Output of a DFT surrogate for known or invented materials:

Task: estimate the ML-r²SCAN+rVV10 result for a molybdenum(110) contact to monolayer tungsten disulfide.
Answer: unrelaxed separation energy per unit area 1.61 J/m^2

Task: estimate the ML-HSE result for the (111) surface of cubic Nd3Bi5O12 (space group I-43m, No. 217) (from the bulk band edges) (remark: 4f levels left out).
Answer: valence band maximum below the vacuum level 6.08 eV

Task: estimate the ML-r²SCAN+rVV10 result for triclinic Al2ZnIn2Se3S2O2 (space group P-1, No. 2).
Answer: average lattice thermal conductivity κL at room temperature without isotope scattering (Boltzmann transport equation, r2SCAN) 4.6 W/(m K)

Q: What does ML-r²SCAN give for tetragonal Hf6Ti12P8Ir3N4 (space group I-4, No. 82)?
A: The plasma frequency is 1.87 eV.